All values below are estimates from a machine-learned model of what the named method would give, not calculations or measurements. Some random noise has been added.

The table lists the ML-predicted DFT (r2SCAN) interface segregation energy (referenced to the dopant inside the semiconductor, negative if the best interface site attracts it) for Ga on a host lattice site at the interface between a-Ti₀.₆Zn₀.₄O₁.₆ and SiGe(100) (remark: an idealized interface; a learned potential made the glass) as 0.32 eV.
Question: For Se on the Ge sublattice at the buried interface of LaGe-covered Ge(110) (remark: an idealized interface), what is the segregation energy (minimum dopant energy over interface sites minus its energy within the semiconductor) in ML-predicted DFT (r2SCAN)? Answer: -3.8 eV.
The short answer is that the ML-predicted DFT (r2SCAN) segregation energy (dopant energy at the best interface site minus that inside the semiconductor) for a single S atom replacing Si in the interfacial region of TiAl (L10)/SiGe(110) (remark: an idealized interface) is -2.6 eV.
In the ML-predicted DFT (r2SCAN) description of Bi occupying one Si site at the interface that Si(111) forms with Lu₃Si₅ (remark: an idealized interface), the bulk-to-interface transfer energy (dopant energy at the best interface site minus that in the semiconductor) is about -1.1 eV.
ML-predicted DFT (r2SCAN) | the S_Si substitutional defect at the WNi₄/Si(100) interface (remark: an idealized interface) | interface segregation energy (referenced to the dopant inside the semiconductor, negative if the best interface site attracts it) | about -1.9 eV
The ML-predicted DFT (r2SCAN) result for the segregation energy (dopant energy at the best interface site minus that inside the semiconductor) of the Ti₃Rh₅/Ge(100) interface with P on a host lattice site (remark: an idealized interface) is -1.2 eV.
In the ML-predicted DFT (r2SCAN) description of an extra N atom between lattice sites at the interface of PtGa₂ (fluorite type) on Ge(111) (remark: an idealized interface), the segregation energy (energy change on moving the dopant from inside the semiconductor to its most stable interface site) is -0.7 eV.
If you need the segregation energy (energy change on moving the dopant from inside the semiconductor to its most stable interface site) for the LaSi/Ge(100) heterointerface hosting one Al atom in place of a host Ge atom (remark: an idealized interface), ML-predicted DFT (r2SCAN) gives about -0.5 eV.
Note that the ML-predicted DFT (r2SCAN) interface segregation energy (lowest-energy interface site minus semiconductor bulk site) for a substitutional Te atom at the interface of ScAs on Ge(100) (remark: an idealized interface) is about -2.31 eV.
The ML-predicted DFT (r2SCAN) value of the best-site segregation energy (interface minus semiconductor interior) for the Zn_Si substitutional defect where Lu meets Si(100) (remark: an idealized interface) is about -2.2 eV.
For reference, the ML-predicted DFT (r2SCAN) interface segregation energy (referenced to the dopant inside the semiconductor, negative if the best interface site attracts it) for an interstitial F atom at the Si(100) face beneath a layer of a-ScTaO₄ (remark: an idealized interface; a learned potential made the glass) is about -3.0 eV.
If you need the energy of segregation (dopant at the optimal interface site minus dopant in the semiconductor) for one Sc atom in an interstitial position sitting between the C₄₉-TiSi₂ (C49) film and the Ge(110) surface (remark: an idealized interface), ML-predicted DFT (r2SCAN) gives -2.2 eV.
For the Ru/Si(110) heterointerface hosting an extra Pd atom between lattice sites (remark: an idealized interface), the segregation energy (best interface site versus semiconductor bulk, negative values favour pile-up) at the ML-predicted DFT (r2SCAN) level of theory is -2.32 eV.
System: the TaNi₂/Si(111) interface with an interstitial F atom (remark: an idealized interface); functional: ML-predicted DFT (r2SCAN); bulk-to-interface segregation energy: -1.1 eV.
Result for substitutional Ga on the Si site placed at the VIr₃-on-SiGe(110) interface (remark: an idealized interface), ML-predicted DFT (r2SCAN) level, solute segregation energy (energy with the dopant at its preferred interface site less that with it in the semiconductor): about -0.1 eV.
The entry for the P_Si substitutional defect at the junction of HfRh₃ (relaxed from COD 1537856) and Si(111) (remark: an idealized interface) records the ML-predicted DFT (r2SCAN) dopant segregation energy (positive if the dopant prefers the semiconductor interior to every interface site) as -0.4 eV.
